Neural-network predictions for possibly hypothetical materials

Within ML-r2SCAN+rVV10, Au(111) on top of YPO4(100) (remark: this method failed a lab check) is found to have a work of separation of 0.59 J/m². Within ML-r2SCAN+rVV10, RuAl(110) on top of Ta2Si(101) (remark: this method failed a lab check) is found to have a work of separation of 4.48 J/m².